# Approximate values from a learned model for real and hypothetical materials

With ML-r²SCAN+U, we obtain for SrCo2F6 in P-31m, no. 162 a hole mass of 23.2 m_e.
With ML-r2SCAN, we obtain for (Pb,Nb)O_x-inserted amorphous SiO2/HfO2 (inserted cations: 75% Pb, 25% Nb) (remark: a learned potential made the glass; this method failed a lab check; the HfO2 is largely crystalline) a threshold shift of -0.725 V.